Estimates, from a fitted model

The standard ML-estimated band-gap energy of NaIn(BrO3)4 is 5.37 electron-volts.